## β-Al0.25In0.5Ga1.25O3/β-Al0.75In0.25GaO3 heterostructure, coherently strained to (001)-oriented β-Ga2O3
an ML model of a dielectric-dependent hybrid + spin-orbit coupling results
remark: this method failed a lab check
electron barrier from the first layer into the second: 0.6 eV

## Ag8As8O27 (P-4m2, no. 115), V_{O}^{0} defect, O-rich
ML-r2SCAN+U results
formation energy: 0.4 eV

## ordered Hf0.75Zr0.25O2 (P-1, no. 2), Mn_{Hf} defect
ML-DFT-HSE06 results
remark: further charges may be stable
transition level above valence band (0/-1): 1.8 eV

## SrCN2 (R-3m, no. 166), Zr_{Sr} defect
ML-r2SCAN with HSE06 band edges results
remark: further charges may be stable
transition level above valence band (0/-1): 4.3 eV

## Ba4SbPO (P63/mmc, no. 194)
ML-r2SCAN+rVV10 results
remark: without LO-TO splitting
highest zone-center phonon: 359 cm⁻¹

## Be3Mn4Si3O12Te (P-43n, no. 218), N_{O} defect
ML-DFT-HSE06 results
remark: further charges may be stable
transition level above valence band (+1/0): 0.2 eV

## RhGe/AlGaAs2(001) metal-semiconductor junction
ML-r2SCAN with HSE06 band edges results
remark: this method failed a lab check
electron barrier: 1.0 eV

## Zr3ScB16Ru16 (P-3m1, no. 164)
ML-DFT-r2SCAN results
formation energy: -0.5 eV per atom

## W0.65Si0.18Y0.17O1.5N0.71 glass
ML-r2SCAN+rVV10 results
remark: a learned potential made the glass
density: 6.4 g/cm³

## BaMnSn2P2RuPt3 (I-4m2)
ML-DFT-r2SCAN results
estimated band gap: 0.0 eV

## non-crystalline Fe78Si3B15P4 (at.%)
ML-DFT-r2SCAN results
remark: a learned potential made the glass
formation energy: 0.0 eV/atom

## RbSbS2 (C2/c, no. 15)
ML-r2SCAN+rVV10 results
bulk modulus: 19 GPa

## RbIn(YO4)H (Pna21, no. 33)
ML-HSEsol results
estimated band gap: 4.3 eV

## two-layer CuCo6N6H4O2 slab
ML-r2SCAN+rVV10 results
remark: this method failed a lab check
work of separation: 0.50 J/m²

## ordered Co3Se1.5S0.5 (C2/m, no. 12), V_{S}^{0} defect, S-rich
ML-DFT-r2SCAN results
formation energy: 2.8 eV

## CoCr gate electrode on a-HfSiO4, with 2 O/nm² at the interface
ML-DFT-r2SCAN results
remark: a learned potential made the glass; this method failed a lab check
effective work function: 4.6 eV

## P11H8N3NiS4 (P-1)
ML-r2SCAN+rVV10 results
electron effective mass: 6 electron masses

## (La2O3)0.569(Sc2O3)0.138(Al2O3)0.128(ZrO2)0.165 glass
ML-DFT-r2SCAN results
remark: a learned potential made the glass
static dielectric constant: 23

## GaO4H12I4 (C2/m)
ML-r2SCAN+rVV10 results
electron effective mass: 0.8 electron masses

## trigonal Li2ZrF6(10-10) covered by cubic Cs2TeBr6(111)
ML-r2SCAN+rVV10 with HSE06 band edges results
valence offset (film less substrate): 4.2 eV

## Ba6YCu3Ge2Rh2 (I4/mmm, no. 139), V_{Ge}^{0} defect, Ge-rich
ML-DFT-r2SCAN results
formation energy: 2.8 eV

## amorphous Pb56Fe44 oxide
ML-r2SCAN with HSE06's shift results
remark: a learned potential made the glass; this method failed a lab check
estimated Tauc gap: 3.0 eV

## Tl12Si5O16 (I23, no. 197)
ML-DFT-r2SCAN results
shear modulus: 13 GPa

## FeCu4Au (F-43m, no. 216)
ML-DFT-r2SCAN results
shear modulus: 60 GPa

## F-43m AlAs(110) on P42/mnm GeO2(100)
ML-r2SCAN+rVV10 results
remark: this method failed a lab check
work of separation: 0.9 J/m²

## GaAsP (P fraction 0.4375)/AlGaAs (Al fraction 0.25) heterostructure, coherently strained to (001)-oriented ZnSe
ML-HSE06 + spin-orbit coupling results
remark: this method failed a lab check
hole barrier from the first layer into the second: 0.0 eV

## amorphous As27Sb12Se61
an ML model of a learned potential results
density: 4.5 g/cm³

## Sm3TlSnTe7 (P63, no. 173)
ML-DFT-HSE06 results
electronic permittivity: 10

## (Ta2O5)0.829(La2O3)0.076(SrO)0.095 glass
ML-DFT-r2SCAN results
remark: a learned potential made the glass
static dielectric constant: 19

## tetragonal ZrSiSe(001)/rhombohedral IrF3(11-20) contact
ML-r2SCAN+rVV10 with HSE06 band edges results
remark: this method failed a lab check
electron barrier: 1.9 eV

## I4/mmm Y2BiO2(101) on P42/mnm SnO2(110)
ML-r2SCAN+rVV10 with HSE06 band edges results
remark: this method failed a lab check
electron barrier: -0.5 eV

## CuAsOSe (P21, no. 4)
ML-DFT-HSE06 results
electronic permittivity: 6.3